Rough figures, taken from calculations and perturbed at random

Q: What does approximate HSE06 give for Al on Hf's site next to Ta on Hf's site in HfO2 (Pca21) (remark: some electrons of Al_Hf–Ta_Hf(-8) may be the host's own; Al_Hf–Ta_Hf(-8) may not be converged; some electrons of Ta_Hf(-5) may be the host's own; Ta_Hf(-5) may not be converged)?
A: The binding energy of the complex for (Al(Hf)–Ta(Hf))⁸⁻ from Al(Hf)⁻ + Ta(Hf)⁵⁻ + 2 e⁻ (> 0 is attractive) is -0.07 eV.

Q: What does approximate HSE06 give for a Sn atom occupying an In lattice site paired with a Zn atom occupying an In lattice site in cubic indium(III) oxide?
A: The binding energy of the complex for (Sn(In)–Zn(In))⁺ from Sn(In)⁺ + Zn(In)⁰ (> 0 is attractive) is -0.08 eV.

Q: What does approximate HSE06 give for a P atom occupying a N lattice site paired with a P atom occupying a N lattice site in wurtzite gallium(III) nitride (P6_3mc)?
A: The binding energy of the complex for neutral defects (> 0 is attractive) is -0.13 eV.

Q: What does approximate HSE06 give for a La atom occupying a Zr lattice site paired with a La atom occupying a Zr lattice site in monoclinic zirconium dioxide (remark: the host may rearrange around La_Zr–La_Zr(0))?
A: The binding energy of the complex for neutral defects (> 0 is attractive) is 0.89 eV.

Task: estimate the approximate HSE06 result for a Cl atom occupying an O lattice site paired with a Zn atom occupying a Ga lattice site in monoclinic gallium(III) oxide.
Answer: binding energy of the complex for (Cl(O)–Zn(Ga))⁰ from Cl(O)⁺ + Zn(Ga)⁻ (> 0 is attractive) 0.94 eV

Q: What does approximate HSE06 give for a Sn atom occupying a Si lattice site paired with a H interstitial defect in quartz (silicon dioxide) (P3_221)?
A: The binding energy of the complex for (Sn(Si)–H(i))⁺ from Sn(Si)⁰ + H(i)⁺ (> 0 is attractive) is 0.4 eV.

Task: estimate the approximate HSE06 result for S on C's site next to Ti on Si's site in 4H-SiC (P63mc).
Answer: binding energy of the complex for (S(C)–Ti(Si))²⁺ from S(C)²⁺ + Ti(Si)⁰ (> 0 is attractive) 1.2 eV

Q: What does approximate HSE06 give for a vacancy on the Hf sublattice paired with a H interstitial defect in HZO (Pc) (ordered arrangement of the alloy atoms) (remark: v_Hf can rearrange into a lower defect)?
A: The binding energy of the complex for EF at midgap (> 0 is attractive) is 2.02 eV.

Task: estimate the approximate HSE06 result for As on Si's site next to interstitial O in zinc-blende SiGe (F-43m) (an ordered alloy) (remark: As_Si–O_i(+1) can rearrange into a lower defect).
Answer: binding energy of the complex for EF at the CBM (> 0 is attractive) 0.03 eV

Task: estimate the approximate HSE06 result for Mg on Ga's site next to Se on As's site in zinc-blende GaAs (F-43m).
Answer: binding energy of the complex for (Mg(Ga)–Se(As))⁰ from Mg(Ga)⁻ + Se(As)⁺ (> 0 is attractive) 0.62 eV

Task: estimate the approximate HSE06 result for a Ga atom occupying an Al lattice site paired with a vacancy on the Al sublattice in theta-aluminum oxide (remark: Ga_Al–v_Al(-3) may not be converged; v_Al(-3) may not be converged).
Answer: binding energy of the complex for (Ga(Al)–V(Al))³⁻ from Ga(Al)⁰ + V(Al)³⁻ (> 0 is attractive) 0.6 eV

Q: What does approximate HSE06 give for F on O's site next to Ti on Hf's site in HfSiO4 (I41/amd) (remark: some electrons of F_O–Ti_Hf(-4) may be the host's own; the host may rearrange around F_O(-1))?
A: The binding energy of the complex for EF at the CBM (> 0 is attractive) is -0.46 eV.